Estimated by a model fitted to DFT

AlN, Fe interstitial paired with a missing Al atom (Fe_i–v_Al) by ML-HSE06 (remark: shallow levels aren't counted) -> (1+/2+) CTL above the VBM 0.93 eV